Estimated by a model fitted to DFT

Ru2Si(010)/RbAlF4(001) interface | surrogate r2SCAN+rVV10 (remark: this method failed a lab check: work of separation) | separation work: 0.21 J m-2
YGe(001)/BaSnO3(110) interface | surrogate r2SCAN+rVV10 (remark: this method failed a lab check: work of separation) | separation work: 2.13 J m-2
Fm-3m LiH(100) on Cmcm SnSe(111) | surrogate r2SCAN+rVV10 | separation work: 0.39 J m-2
tetragonal ZrO2(001)/Ba2OTe(001) interface | surrogate r2SCAN+rVV10 | separation work: 0.65 J m-2